Within ML-r2SCAN+U, W7O26As2(0001) (P321, No. 150) is found to have an ionization energy of 9.2 eV.
CuAsTe(100) (Pbcn, No. 60) was studied in ML-DFT-r2SCAN, where its ionization energy equals 4.5 eV.